Estimated by a model fitted to DFT

Formula, Method, Remark, Work of separation [J/m²]
hexagonal zirconium(10-10)/tetragonal barium hydride iodide (001), ML-r2SCAN+rVV10, this method failed a lab check: work of separation, 0.73
cubic iridium(100)/orthorhombic YCuS2(101), ML-r2SCAN+rVV10, this method failed a lab check: work of separation, 2.36
α-Ta(100)/cubic LaPb3(100), ML-r2SCAN+rVV10, -, 2.16
α-W(111)/monoclinic PbTi3O7(001), ML-r2SCAN+rVV10, this method failed a lab check: work of separation, 2.49
monoclinic magnesium metagermanate (11-1)/antifluorite sodium oxide (111), ML-r2SCAN+rVV10, -, 1.26
cubic HoTl(110)/tetragonal Zr3Ge(100), ML-r2SCAN+rVV10, -, 2.65
cubic magnesium sulfide (100)/B1 potassium iodide (100), ML-r2SCAN+rVV10, -, 0.27
tetragonal V8N(100)/D88 pentatitanium trisilicide (10-10), ML-r2SCAN+rVV10, -, 5.35
hexagonal Sc5Ge3(10-10)/tetragonal molybdenum dioxide (100), ML-r2SCAN+rVV10, -, 3.29
defect chalcopyrite zinc indium telluride (001)/cubic cesium hydride (100), ML-r2SCAN+rVV10, -, 0.64
P63/mmc Ru(10-10) on I4/mmm Pt2Si(100), ML-r2SCAN+rVV10, -, 4.25
Im-3m Ta(100) on I4/mmm Ba4As2O(001), ML-r2SCAN+rVV10, this method failed a lab check: work of separation, 1.35
tetragonal molybdenum disilicide (001)/body-centered cubic sodium(110), ML-r2SCAN+rVV10, -, 1.46
tetragonal Nb5Ge3(110)/trigonal dititanium oxide (0001), ML-r2SCAN+rVV10, -, 4.53
orthorhombic LaRh(111)/cubic germanium telluride (110), ML-r2SCAN+rVV10, this method failed a lab check: work of separation, 1.62
P-3m1 Sb2Te(0001) on F-43m AlP(110), ML-r2SCAN+rVV10, this method failed a lab check: work of separation, 0.41
tetragonal iron platinum (001)/cubic zinc selenide (110), ML-r2SCAN+rVV10, this method failed a lab check: work of separation, 1.85
cubic scandium dodecaboride (111)/cubic lanthanum nitride (100), ML-r2SCAN+rVV10, this method failed a lab check: work of separation, 2.53
Cmcm CrB(021) on P4/mmm MnAl(001), ML-r2SCAN+rVV10, -, 6.38
hexagonal technetium(10-10)/orthorhombic barium indate (100), ML-r2SCAN+rVV10, this method failed a lab check: work of separation, 2.59
cubic yttrium dihydride (111)/B32 LiGa(110), ML-r2SCAN+rVV10, -, 1.26
Fm-3m LuS(100) on P6/mmm HfB2(0001), ML-r2SCAN+rVV10, -, 3.44
cubic Laves phase ZrW2(111)/hexagonal niobium gallium carbide (0001), ML-r2SCAN+rVV10, -, 6.27
monoclinic HgCdO2(100)/stannite-type Cu2CdSnTe4(101), ML-r2SCAN+rVV10, -, 0.68
rhombohedral nickel bromide (0001)/rhombohedral antimony telluride (0001), ML-r2SCAN+rVV10, -, 0.23
cubic TbHg(111)/trigonal hafnium ditelluride (0001), ML-r2SCAN+rVV10, -, 1.49
CrSi2-type tantalum digermanide (10-11)/tetragonal FeNi(100), ML-r2SCAN+rVV10, -, 3.58
fcc copper(111)/wurtzite-kesterite Ag2ZnSiS4(010), ML-r2SCAN+rVV10, this method failed a lab check: work of separation, 1.19
orthorhombic magnesium tetraboride (100)/trigonal selenium(10-10), ML-r2SCAN+rVV10, -, 0.95
C2/m Y2Si2O7(010) on Cmcm CaSO4(001), ML-r2SCAN+rVV10, -, 0.73
fluorite-type PtIn2(110)/orthorhombic TaNi3(010), ML-r2SCAN+rVV10, -, 3.39
body-centered cubic sodium(110)/cubic scandium trialuminide (100), ML-r2SCAN+rVV10, -, 1.03